Machine-learning estimates, not calculations

## 3C-SiC, interstitially diffusing S carrying total charge -2
surrogate r2SCAN results
long-range migration barrier: 1.85 eV